Estimates for ideal, clean interfaces

## tantalum triselenide (001) on top of hafnium oxide (010) (Pbca)
ML-estimated r2SCAN+rVV10 results
remark: this method failed a lab check: work of separation
work of separation: 0.39 J m-2

## P63mc PbI2(0001) on Fm-3m K2Se(111)
ML-estimated r2SCAN+rVV10 results
work of separation: 0.16 J m-2

## PaIr$_3$(100) on top of cuprous oxide (110)
ML-estimated r2SCAN+rVV10 results
remark: this method failed a lab check: work of separation
work of separation: 2.74 J m-2

## Pm-3m Sc3InN(110) on I4/mcm CuAl2(110)
ML-estimated r2SCAN+rVV10 results
work of separation: 2.57 J m-2

## potassium chloride (100) on top of terbium vanadate (110)
ML-estimated r2SCAN+rVV10 results
work of separation: 0.38 J m-2

## lead(111) on top of calcium dialuminate (100)
ML-estimated r2SCAN+rVV10 results
remark: this method failed a lab check: work of separation
work of separation: 0.44 J m-2

## dimolybdenum nitride (001) on top of silicon(100)
ML-estimated r2SCAN+rVV10 results
remark: this method failed a lab check: work of separation
work of separation: 2.9 J m-2

## film of cobalt aluminide (110) on rhombohedral trifluoride-structured aluminum fluoride (10−10)
ML-estimated r2SCAN+rVV10 results
remark: this method failed a lab check: a work of adhesion's change between two substrates
work of separation: 0.26 J m-2

## perovskite calcium stannate (010) on top of lanthanum copper oxysulfide (001)
ML-estimated r2SCAN+rVV10 results
work of separation: 1.75 J m-2

## yttrium fluoride (101) on top of strontium nitride iodide (0001)
ML-estimated r2SCAN+rVV10 results
work of separation: 0.5 J m-2

## SrSn(010) on top of CuAu(001)
ML-estimated r2SCAN+rVV10 results
work of separation: 1.78 J m-2

## I41/amd ScPO4(110) on Fm-3m KCl(100)
ML-estimated r2SCAN+rVV10 results
work of separation: 0.24 J m-2

## silica(001) (P4$_1$2$_1$2) on top of barium hydride iodide (001)
ML-estimated r2SCAN+rVV10 results
work of separation: 0.56 J m-2

## P-6m2 TaN(10-10) on Fm-3m Co2MnSi(111)
ML-estimated r2SCAN+rVV10 results
work of separation: 2.95 J m-2

## copper(100) on top of terbium nitride (100)
ML-estimated r2SCAN+rVV10 results
remark: this method failed a lab check: work of separation
work of separation: 1.79 J m-2

## CoGa$_3$(100) on top of tin disulfide (0001)
ML-estimated r2SCAN+rVV10 results
remark: this method failed a lab check: work of separation
work of separation: 0.84 J m-2